A fitted model's guesses for real and hypothetical materials

TlHBr2 (space group I4/mcm, No. 140) by ML-r2SCAN+rVV10 => electron effective mass along [001] 0.33 m_e
Pd3Sr2O8 (space group R-3m, No. 166) by ML-r²SCAN => electron effective mass along [001] 2.20 m_e
lanthanum dicyanamide (space group Cmcm, No. 63) by ML-r²SCAN => electron effective mass along [001] 2.22 m_e
SnBeCu2S4 (space group I-42m, No. 121) by ML-r²SCAN => electron effective mass along [001] 0.255 m_e
Sr4SiSb4 (space group P42/nmc) by ML-r2SCAN+rVV10 => electron effective mass along [001] 0.82 m_e
SrV11Cr6O27 (space group R32) by ML-r2SCAN+U => electron effective mass along [001] 10.4 m_e
Be2Ho8Na10Rb3F41 (space group R3m, No. 160) by ML-r²SCAN => electron effective mass along [001] 0.63 m_e
Np2Zr2RbCsO12 (space group Imma, No. 74) by ML-r²SCAN => electron effective mass along [001] 27.2 m_e